# Neural-network predictions for known or invented materials (not first-principles results)

ML-r2SCAN with HSE06's shift run on amorphous Hf69Co12Pb10Y9 oxide (remark: a learned potential made the glass; this method failed a lab check) finished: estimated Tauc optical gap = 4.13 eV
ML-HSE06 + SOC run on Si1−xGex (x = 0.96875)/AlAs1−xPx (x = 0.25), (001) orientation, at the in-plane lattice constant of In0.4375Ga0.5625As (remark: this method failed a lab check) finished: valence band offset ΔEv (positive if lower in AlAs0.75P0.25) = 1.19 eV